Machine-learning estimates, not calculations

orthorhombic Hf3AlN(001) with a tetragonal Ti3Ge(101) overlayer was studied in estimated r2SCAN+rVV10, where its work of separation (WoS) equals 3.63 J/m^2.

cubic ScN(100) with a cubic TiN(100) overlayer was studied in estimated r2SCAN+rVV10 (remark: this method failed a lab check: work of separation), where its work of separation (WoS) equals 0.9 J/m^2.

cubic CuI(100) with a tetragonal BaTiO3(110) overlayer was studied in estimated r2SCAN+rVV10, where its work of separation (WoS) equals 0.49 J/m^2.

Within estimated r2SCAN+rVV10, Pd(111) on a TaB(111) (CrB type) substrate (remark: this method has passed no lab check, and failed one on pairs that react) is found to have an interfacial cleavage energy of 4.55 J/m^2.

Within estimated r2SCAN+rVV10, Im-3m Mo(100) on P-6m2 WN(10-10) is found to have a work of separation (WoS) of 3.74 J/m^2.

cubic BaSnO3(100) with a CsCl-type YbIn(100) overlayer was studied in estimated r2SCAN+rVV10 (remark: this method failed a lab check: work of separation), where its work of separation (WoS) equals 2.95 J/m^2.

tetragonal Hf3Te2(001) with a L12 CuAu3(100) overlayer was studied in estimated r2SCAN+rVV10, where its work of separation (WoS) equals 1 J/m^2.

Within estimated r2SCAN+rVV10, orthorhombic AlInN2(110) [wurtzite (10-10)] with a tetragonal Nb4O5(101) overlayer (remark: this method failed a lab check: work of separation) is found to have a work of separation (WoS) of 2.22 J/m^2.

orthorhombic FeB(110) with a bcc V(110) overlayer was studied in estimated r2SCAN+rVV10, where its work of separation (WoS) equals 5.27 J/m^2.

Within estimated r2SCAN+rVV10, scheelite-type HfGeO4(001) with a L10 NbIr(101) overlayer (remark: this method failed a lab check: work of separation) is found to have a work of separation (WoS) of 2.1 J/m^2.

Ca(111) on a RhSi(001) (FeSi type) substrate was studied in estimated r2SCAN+rVV10 (remark: this method has passed no lab check, and failed one on pairs that react), where its interfacial cleavage energy equals 2.57 J/m^2.

rhombohedral CuGaO2(01-12) with a tetragonal TiH2(112) overlayer was studied in estimated r2SCAN+rVV10 (remark: this method failed a lab check: work of separation), where its work of separation (WoS) equals 1.68 J/m^2.

Within estimated r2SCAN+rVV10, V(110) on a TiAl-terminated Ti3AlC(111) (antiperovskite type) substrate (remark: this method has passed no lab check, and failed one on pairs that react) is found to have an interfacial cleavage energy of 4.78 J/m^2.

Within estimated r2SCAN+rVV10, fcc Pb(111) with a rhombohedral Sb(0001) overlayer is found to have a work of separation (WoS) of 0.54 J/m^2.

fcc Pd(100) with a C15 ScNi2(100) overlayer was studied in estimated r2SCAN+rVV10, where its work of separation (WoS) equals 4.74 J/m^2.

Within estimated r2SCAN+rVV10, Cmcm MgTi2O5(110) on Fm-3m CeO2(111) is found to have a work of separation (WoS) of 1.27 J/m^2.